Estimated by a model fitted to DFT

estimated r2SCAN+rVV10 gives P4/mmm NbIr(110) on Pnma Ir2Si(100) an ideal work of separation of 5.7 J m⁻².
estimated r2SCAN+rVV10 gives trigonal TiTe2(0001) on cubic Ni3Si(111) an ideal work of separation of 1.24 J m⁻².
estimated r2SCAN+rVV10 predicts that Fm-3m Co2MnGe(110) on P4/mbm V3B2(201) has an ideal work of separation of 5.19 J m⁻².
estimated r2SCAN+rVV10 predicts that Cmc21 Bi2GeO5(110) on Fm-3m KH(100) has an ideal work of separation of 0.57 J m⁻².
estimated r2SCAN+rVV10 gives Cmcm NiB(110) on P-421c Pd4Se(100) an ideal work of separation of 3.58 J m⁻².
estimated r2SCAN+rVV10 gives Cd(0001) on SrO(001) (rock salt structure) (remark: this method failed a lab check: a work of adhesion's change between two substrates) an ideal work of separation of 0.72 J m⁻².
estimated r2SCAN+rVV10 predicts that tetragonal SrHCl(001) on tetragonal AlInP2(001) [zincblende (100)] has an ideal work of separation of 0.52 J m⁻².
estimated r2SCAN+rVV10 predicts that cubic Sc3InN(110) on rhombohedral BiFeO3(11-20) (remark: this method failed a lab check: work of separation) has an ideal work of separation of 3.43 J m⁻².